Sc3Rh (Immm) by ML-r2SCAN -> r.m.s. Fermi speed 3.68 ×10⁵ m/s
monoclinic Cu3MgGaGeO6 (C2) by ML-r2SCAN shifted to the HSE06 gap -> Abbe value 16.7